# Output of a DFT surrogate for known or invented materials (not calculations)

ML-r2SCAN with HSE06 band edges gives the V–AlGaN2(10-10) interface (remark: this method failed a lab check) a ΦBn of 1.44 eV. ML-r²SCAN predicts that triclinic TiFeIrAl (P1, no. 1) (at T = 300 K) has a lattice thermal conductivity without isotope scattering of 20.8 W/(m·K). ML-r2SCAN with HSE06 band edges gives a Si self-interstitial (Si_i) in monoclinic Ho2Si2O7 (P2_1/m, no. 11) (remark: further charges may be stable; 4f levels left out) a (0/−1) defect level above the top of the valence band of 5.03 eV. ML-r2SCAN+rVV10 predicts that the Cu(001)/brookite-structured TiO2(001) interface (remark: this method failed a lab check) has a reversible work per unit area to separate the interface into two free surfaces of 1.13 J/m2.